# Approximate values from a learned model for real and hypothetical materials (not calculations)

Compound	Symmetry	Case	Theory	Remark	Result
ScInBaS3	No. 6	-	ML-r2SCAN	-	estimated bandgap energy 0.98 eV
non-crystalline Hf–La–Mg–O–N (31.3 at.% Hf, 4.8 at.% La, 4 at.% Mg, 31.7 at.% O and 28.1 at.% N)	-	-	ML-r2SCAN	a learned potential made the glass	ε_s 23.8
In0.3125Ga0.6875Sb/GaAs0.9375P0.0625 on AlAs0.375Sb0.625(001)	-	-	ML-HSE06 + spin-orbit coupling	this method failed a lab check	conduction band offset E_c(GaAs0.9375P0.0625) − E_c(In0.3125Ga0.6875Sb) -0.53 eV
SnPt2Y	No. 225	V_Pt[0] center, Pt-rich	ML-r2SCAN	-	formation energy E_f 0.31 eV
In4Cu2Pd5Au5	Pbam	-	ML-r2SCAN	-	plasma energy 5.57 eV
MgNiZrO4	P63	-	ML-r2SCAN+U	-	hole effective mass 5.2 m_0
TaNaP2	No. 122	P_Ta center, in the growth regime where the defect forms most readily	ML-r2SCAN with HSE06 band edges	further charges may be stable	formation energy ΔE_f with the Fermi level at the center of the bandgap 1.51 eV
InPd6Sr2	No. 12	-	ML-r2SCAN	-	E_form -0.58 eV atom⁻¹
a-BiBC (atomic ratio Bi:B:C = 76:17:7)	-	-	ML-r2SCAN	a learned potential made the glass; the modulus is about 15% above a fully relaxed glass's	E-modulus 31.3 GPa
InAgS2	No. 122	Fe_In center, in the growth regime where the defect forms most readily	ML-r2SCAN with HSE06 band edges	further charges may be stable	formation energy ΔE_f with the Fermi level at the center of the bandgap 0.30 eV
TiAlYBaO6	No. 7	T = 300 K	ML-r2SCAN	-	κ_L (isotopically pure) 3.8 W/(m K)
SrSc2S4	Pnma	Mg on Sc's site, in the growth that favours it most	ML-r2SCAN with HSE06 band edges	further charges may be stable	formation energy ΔE_f with the Fermi level at the center of the bandgap 0.15 eV